Surrogate-model predictions

baddeleyite-type HfO2, Li occupying one Hf site next to an extra Li atom between lattice sites by ML-predicted HSE06 (remark: shallow levels aren't counted) => location of ε(0/-2) above the valence band edge 1.44 eV
4H-SiC [P63mc], O substituting for C next to a Cr interstitial by ML-predicted HSE06 (remark: shallow levels aren't counted) => E(+2/+1) − E_VBM 1.37 eV